Rough figures, taken from calculations and perturbed at random.

Q: What is the approximate hybrid DFT (HSE06) metastable ε(4+/3+) − Ev for C on O's site next to La on Hf's site in HfZrO4 (Pc, an ordered alloy) (remark: C_O–La_Hf(+3) may not be converged)? A: about 1.77 eV.
If you need the 3D migration energy barrier Em for Si interstitial migration in titanium dioxide (I4_1/amd, anatase, 4+ charge state), approximate hybrid DFT (HSE06) gives about 1.88 eV.
Approximate PBE0 predicts the ε(3−/4−) − Ev for Si vacancy in α-quartz SiO2 (P3221) (remark: v_Si(-3) may not be converged; v_Si(-4) may not be converged) to be 6.5 eV.
Evaluating the Em in the (0 1 0) plane (upper bound) for S migration by the interstitial mechanism in HfZrO4 (Pc, ordered ferroelectric, charge +2) with approximate DFT (r2SCAN) gives 1.6 eV.
Approximate r2SCAN+rVV10 with HSE06 band edges predicts the CBM of La2SiO5 relative to CdZnTe2 for a P2_1/c La2SiO5 (010)/P-4m2 CdZnTe2 (100) [zincblende (110)] junction to be about 1.7 eV.
In the case of a-Zr0.50Si0.50/Si (contact sample 1, dopant: As_Si, plane 4, site 1, NN: 4 Si), the change in electron Schottky barrier height from approximate r2SCAN (VASP, relaxed, k points: 4) is about -0.8 eV.
According to approximate r2SCAN+rVV10 with HSE06 band edges, the CBM of ZrNCl relative to PbI2 for a vertical ZrNCl/PbI2 heterostructure of monolayers equals -0.66 eV.
The approximate HSE06 (VASP, on a learned potential's structure, coarse mesh) functional places the GB segregation energy E_seg per defect for the P-doped Ir Σ5(210) GB (interstitial site 1) at about -2.36 eV.
Approximate DFT (r2SCAN) migration barrier along [0 0 1] for Nb migration by the vacancy mechanism in ZrO2 (P21/c, monoclinic, on Zr's site, paired with a vacancy of Zr, charge -3): 2.9 eV.
The predicted vacancy formation energy E_f for Ta-vacancy-assisted migration of Ta-site Zn in tantalum (Im-3m, bcc), using approximate DFT (r2SCAN), is about 2.91 eV.
